Machine-learning estimates, not calculations

{"formula": "alpha-quartz SiO2", "case": "Hf_Si-Be_i complex", "xc": "ML-predicted HSE", "binding energy Eb (Hf_Si⁻ + Be_i⁰ → (Hf_Si-Be_i)⁻, positive if bound) [eV]": 0.63}
{"formula": "4H-SiC", "case": "Cl_C-Ti_Si complex", "xc": "surrogate HSE", "binding energy Eb (Fermi level at the conduction band minimum, positive if bound) [eV]": 1.39}
{"formula": "w-AlN", "case": "C_Al-Se_N complex", "xc": "surrogate HSE", "binding energy Eb (C_Al⁻ + Se_N⁺ → (C_Al-Se_N)⁰, positive if bound) [eV]": 2.6}
{"formula": "wurtzite BeO", "sg": "P63mc", "case": "C on O's site next to W on Be's site", "xc": "estimated HSE", "binding energy Eb (C_O²⁻ + W_Be⁺ → (C_O-W_Be)⁻, positive if bound) [eV]": 3.54}
{"formula": "monoclinic HfO2", "sg": "No. 14", "case": "N_O-N_i complex", "xc": "surrogate HSE", "binding energy Eb (neutral pair from neutral constituents, positive if bound) [eV]": 2.47}
{"formula": "corundum (Al2O3)", "case": "Mn_Al-N_O complex", "xc": "estimated HSE", "binding energy Eb (Mn_Al⁺ + N_O³⁺ → (Mn_Al-N_O)⁴⁺, positive if bound) [eV]": -0.39}
{"formula": "α-GaN", "case": "In_Ga-Sn_Ga complex", "xc": "estimated HSE", "binding energy Eb (neutral pair from neutral constituents, positive if bound) [eV]": -0.02}
{"formula": "B4 ZnO", "case": "Cu_Zn-F_i complex", "xc": "estimated HSE", "remark": "shallow levels aren't counted", "ε(+/0) − Ev [eV]": 0.19}
{"formula": "c-Si", "case": "P_Si-H_i complex", "xc": "ML-estimated HSE", "binding energy Eb (Fermi level at the conduction band minimum, positive if bound) [eV]": 0.95}
{"formula": "monoclinic ZrO2", "case": "Zn_i diffusion, q=+2", "xc": "ML-estimated HSE", "migration barrier [eV]": 2.11}
{"formula": "β-Ga2O3", "case": "diffusion of the Br_O-V_O complex, q=+3", "xc": "estimated r²SCAN", "migration barrier [eV]": 2.06}
{"formula": "zinc-blende CdTe", "sg": "F-43m", "case": "interstitial Cd next to interstitial F", "xc": "surrogate HSE", "binding energy Eb (Fermi level at the conduction band minimum, positive if bound) [eV]": 0.69}
{"formula": "molybdenite (MoS2)", "sg": "No. 194", "case": "Y_Mo-V_S complex", "xc": "ML-HSE", "remark": "shallow levels aren't counted", "ε(-/2-) − Ev [eV]": 0.52}
{"formula": "rock-salt TiN", "case": "diffusion of the P_N-V_N complex", "xc": "ML-predicted r²SCAN", "migration barrier [eV]": 3.94}
{"formula": "zinc-blende GaAs", "case": "diffusion of the I_As-V_As complex, q=+3", "xc": "ML-r²SCAN", "migration barrier [eV]": 2.64}